Mg5AlGe3Pt5 in F-43m was studied in ML-r²SCAN, where its C44 equals 46.3 GPa.